ML estimates for real and hypothetical materials:

According to ML-r2SCAN, Cs2Pb(OH)6 in No. 148 has a vibrational frequency with the highest IR intensity of 2706 cm-1.
According to ML-r2SCAN, rubidium aluminum titanium oxide (Rb2Al2Ti3O10) in No. 43 has a vibrational frequency with the highest IR intensity of 545 cm-1.
At the ML-r2SCAN level, LiMoO2(AsO4) in P-1 shows a vibrational frequency with the highest IR intensity of 706 cm-1.
At the ML-r2SCAN+U and HSE06 level, Sr3AsBiO7 in No. 107 shows a vibrational frequency with the highest IR intensity of 351 cm-1.
According to ML-r2SCAN+rVV10 and r2SCAN, Te2SO7 in Pmn21 has a vibrational frequency with the highest IR intensity of 919 cm-1.
At the ML-r2SCAN+rVV10 and r2SCAN level, thallium dysprosium sulfide (TlDyS2) in No. 166 shows a vibrational frequency with the highest IR intensity of 180 cm-1.
At the ML-r2SCAN level, AgCu2AsS4 in No. 31 shows a vibrational frequency with the highest IR intensity of 345 cm-1.
At the ML-r2SCAN+U and HSE06 level, gadolinium cobalt fluoride (GdCoF6) in No. 2 shows a vibrational frequency with the highest IR intensity of 479 cm-1.
At the ML-PBEsol+U level, sodium manganese oxide (Na2MnO2) in No. 15 shows a vibrational frequency with the highest IR intensity of 418 cm-1.
At the ML-r2SCAN level, lanthanum dysprosium scandium sulfide (La2DyScS6) in No. 14 shows a vibrational frequency with the highest IR intensity of 213 cm-1.
According to ML-r2SCAN+rVV10 and r2SCAN, BaTl2GeF8 in Pbcm has a vibrational frequency with the highest IR intensity of 534 cm-1.
According to ML-r2SCAN, barium tungsten oxide (BaW3O10) in No. 14 has a vibrational frequency with the highest IR intensity of 554 cm-1.